# Predictions of a model fitted to DFT for real and hypothetical materials (not simulated directly)

[ML-r²SCAN] monoclinic NaLuSb2O7 (space group C2): average electron effective mass = 0.40 mₑ
[ML-r2SCAN+rVV10 with HSE06 band edges] P2/c ZnWO4(110) on R-3m Ba3As2O8(01-12): barrier height for holes going from ZnWO4 to Ba3As2O8 = -0.22 eV
[ML-r2SCAN+U] tetragonal Fe2ICl3O (space group P4mm): average electron effective mass = 9.9 mₑ
[ML-r2SCAN+rVV10 with HSE06 band edges] rock-salt LiF (100)/fergusonite PrNbO4 (110), fit 2 (remark: 4f levels left out): barrier height for holes going from LiF to PrNbO4 = -3.12 eV